platinum(IV) oxide(101̄1) (space group P3̄1m, no. 162), from the bulk band edges by ML-HSE06 => IP 8.12 eV
S₉Si₂SnZn₃(112̄0) (space group R3m, no. 160), from the bulk band edges by ML-r²SCAN+U => IP 6.41 eV
Ba2LuO5 (space group P2/c), (010) surface, from the bulk band edges by ML-r2SCAN => IP 4.00 eV
Ca6Se5S (space group C2/m), (10-1) surface, from the bulk band edges by ML-HSE06 => IP 5.23 eV
Ba₂S₂SiTe₂(011) (space group P2₁/m, no. 11), from the bulk band edges by ML-r²SCAN+rVV10 => IP 4.46 eV
Mo₂O₇Y₂(100) (space group Fd3̄m, no. 227), from the bulk band edges by ML-r2SCAN => IP 3.49 eV
Cr₄O₅W(121) (space group I4/m, no. 87), from the bulk band edges by ML-HSE06 => IP 4.29 eV
Ga₂MgTe₄(010) (space group Pc, no. 7), from the bulk band edges by ML-r2SCAN => IP 5.50 eV